Values estimated by a neural network (not simulated directly).

ML-r2SCAN+rVV10 predicts that tetragonal W<sub>5</sub>Si<sub>3</sub> (110) on cubic ZrRh<sub>3</sub> (110) (remark: this method failed a lab check) has a work of separation of 5.5 J/m^2.